Calculated results with some random noise added

rutile SnO2 (space group P42/mnm), N on O's site by approximate HSE06 → (-/0) defect level above the top of the valence band 1.94 eV
sapphire (Al₂O₃), N–N complex (N_O–N_O) by approximate HSE06 → (-/0) defect level above the top of the valence band 4.01 eV